# Surrogate-model predictions for known or invented materials (not first-principles results)

We ran ML-r2SCAN+rVV10 with HSE06 band edges on Im-3m Nb(110) on Fm-3m MgO(100) (remark: this method failed a lab check) and found that its Ec − EF at the interface is 2.61 eV.
When Re(10-10) on a Ta3N5(110) substrate is calculated with ML-r2SCAN+rVV10 with HSE06 band edges (remark: this method failed a lab check), the Ec − EF at the interface is 0.30 eV.
We ran ML-r2SCAN+rVV10 with HSE06 band edges on CuAu(101) on a Bi2Te3(0001) substrate (remark: this method failed a lab check) and found that its Ec − EF at the interface is -0.76 eV.
We ran ML-r2SCAN+rVV10 with HSE06 band edges on Cr3Si(100) on a CaGa4O7(110) substrate (remark: this method failed a lab check) and found that its Ec − EF at the interface is 0.52 eV.